Surrogate-model predictions

Compound; Symmetry; System; Functional; Result
bulk 2H-MoS2; -; single Zn atom replacing Mo with the S_Mo substitutional defect as its nearest neighbour; ML-predicted HSE06; binding energy in the neutral charge state 0.76 eV
diamond; -; interstitial Be [+2]; ML-estimated r2SCAN; migration barrier 1.21 eV
Si; -; Si-site Zr with an adjacent Si vacancy carrying total charge 0, diamond-cubic; ML-estimated HSE06; migration energy 2.27 eV
monoclinic ZrO2; -; Zn atom occupying a Zr site beside Cl replacing an O atom; surrogate HSE06; E_B (neutral) 5.33 eV
bixbyite In2O3; -; B_In-Zn_In complex; ML-HSE06; pair binding energy (B_In(+1) + Zn_In(0) → B_In–Zn_In(+1)) 0.64 eV
α-quartz SiO2; P3221; nearest-neighbour pair of N at a site normally held by O and one Y atom in place of a host Si atom; ML-predicted HSE06; pair binding energy (N_O(0) + Y_Si(0) → N_O–Y_Si(0)) 1.69 eV
tetragonal SrTiO3; I4/mcm; complex of Sc substituting for Sr and Ta on the Sr sublattice at nearest-neighbour separation; ML-estimated HSE06; binding energy (positive if they attract) (Sc_Sr(+1) + Ta_Sr(+3) → Sc_Sr–Ta_Sr(+4)) 0.04 eV
cubic Y2O3; Ia-3; interstitial Li beside a Mg_Y substitution; estimated HSE06; stabilization energy of the pair in Mg_Y(0) + Li_i(+1) → Mg_Y–Li_i(+1) 0.46 eV
MgO; Fm-3m; substitutional Sn on the Mg site and substitutional As on the O site side by side; estimated HSE06; complex binding energy with E_F at the valence band's top -2.53 eV
rutile SnO2; P42/mnm; Nb occupying one Sn site and Nb at a site normally held by Sn side by side; ML-predicted HSE06; fixed-charge binding energy (q = +2) -0.18 eV
GeO2; P3121; interstitial B atoms carrying total charge -1, α-quartz; ML-predicted r2SCAN; migration barrier 2.18 eV
Hf0.5Zr0.5O2 in hafnia's polar orthorhombic form, with Hf and Zr in alternate (001) planes; -; Ga substituting for Zr next to one Cd atom in place of a host Zr atom; ML-predicted HSE06; binding energy of the complex formed via Cd_Zr(0) + Ga_Zr(+1) → Cd_Zr–Ga_Zr(+1) 0.94 eV
HfO2; Pca21; Si-on-O substitution with Al substituting for Hf as its nearest neighbour; surrogate HSE06; fixed-charge binding energy (q = -1) 1.22 eV
hexagonal GaN; -; Mo on Ga's site next to interstitial Li; estimated HSE06; binding energy (positive if they attract) (between neutral defects) 0.41 eV
β-Ga2O3; -; Be_Ga-Cd_Ga pair; surrogate HSE06; defect-pair binding energy for Be_Ga(0) + Cd_Ga(-1) → Be_Ga–Cd_Ga(-1) 0.28 eV
wurtzite AlN; -; barium replacing an aluminum atom next to a germanium atom occupying an aluminum site; estimated HSE06; binding energy (positive if they attract) (Ba_Al(-1) + Ge_Al(+1) → Ba_Al–Ge_Al(0)) 0.67 eV